Rough figures, taken from calculations and perturbed at random.

For the (F_O + F_O) complex in C-type yttrium(III) oxide, the (0/2+) level relative to the valence band maximum expected from approximate r2SCAN is 3.88 eV.
Modelling Al on Si's site next to P on Si's site in HfSiO4 (I41/amd) (remark: Al_Si–P_Si(-2) has rearranged away from the named sites) with approximate r2SCAN, one finds that the (2-/0) level relative to the valence band maximum is 4.97 eV.
Modelling the (Ca_Al + La_Al) complex in α-aluminium oxide (remark: the host may rearrange around Ca_Al–La_Al(+1)) with approximate r2SCAN, one finds that the (+/2+) level relative to the valence band maximum is -0.5 eV.
The short answer is that the approximate HSE06 (-/0) level relative to the valence band maximum for Ge on Si's site next to a vacancy of C in 4H-SiC (P63mc) is about 2.7 eV.
Result for Be on Ga's site next to Ti on Ga's site in beta-Ga2O3 (C2/m), approximate r2SCAN level, (0/+) level relative to the valence band maximum: -0.42 eV.
The approximate HSE06 value of the (4-/3-) level relative to the valence band maximum for a vacancy of Zn next to a vacancy of Zn in wurtzite ZnO (P63mc) (remark: v_Zn–v_Zn(-4) may not be converged) is about 2.05 eV.
The table lists the approximate r2SCAN (4-/2-) level relative to the valence band maximum for B on Si's site next to P on Si's site in Si2N2O (Cmc21) (remark: some electrons of B_Si–P_Si(-4) may be the host's own; B_Si–P_Si(-4) may not be converged; the host may rearrange around B_Si–P_Si(-4)) as 5.70 eV.
The approximate r2SCAN (2-/0) level relative to the valence band maximum for the (Si_La + Sr_La) complex in A-type lanthanum(III) oxide is about 4.25 eV.
As for the (Ca_Hf + S_O) complex in m-hafnium dioxide (remark: the host may rearrange around Ca_Hf–S_O(+6); Ca_Hf–S_O(+6) may not be converged; Ca_Hf–S_O(+4) may not be converged), the (4+/6+) level relative to the valence band maximum with approximate HSE06 comes out at about 0.2 eV.
